## Ca11InP9 (Iba2, orthorhombic)
ML-DFT (r2SCAN) results
index of refraction: 2.9

## Hg2Bi2IClO4 (P1, triclinic)
ML-r2SCAN shifted to the HSE06 gap results
direct absorption onset at α = 1 μm⁻¹: 3.1 eV